Estimates from a network trained on simulations for materials that may not exist (not simulated directly).

At the ML-r2SCAN+rVV10 level, amorphous Bi0.49Ta0.43Si0.08O1.97 (remark: a learned potential made the glass) shows a Young's modulus E of 65 GPa. At the ML-r2SCAN+rVV10 level, amorphous Hf0.67Ta0.24Ti0.09O2.12 (remark: a learned potential made the glass) shows a formation energy of -3.52 eV/atom. At the ML-r2SCAN meta-GGA level, LaB6 in contact with AlGaN2 (000-1) shows an interfacial energy of 1.65 J m⁻². According to ML-r2SCAN with hybrid band edges, a film of amorphous Mg0.5Si0.5O0.91N0.39 on single-layer WS2 (remark: a learned potential made the glass; this method failed a lab check) has an electron barrier height of 2.40 eV. According to ML-r2SCAN and HSE06, monoclinic BaCu2(NbO4)2 [P21/c, #14] has an electronic dielectric constant of 4.12. According to ML-r2SCAN+rVV10, monoclinic Ir2SiO7 [P2, #3] has an estimated band gap of 0.00 eV. At the ML-r2SCAN meta-GGA level, amorphous Si0.43Al0.29Sc0.28O1.71 (remark: a learned potential made the glass) shows a formation energy of -3.18 eV/atom. At the ML-r2SCAN+rVV10 level, a dilute Ga dopant in rhombohedral Sb [R-3m, #166] shows a solution enthalpy referenced to the pure solute element of 0.24 eV.